# Output of a DFT surrogate for known or invented materials (not simulated directly)

crystal & space group & functional & static relative permittivity \\
\hline
Ga$_{3}$Te$_{2}$S & C2/m, No. 12 & ML-r²SCANh & 10 \\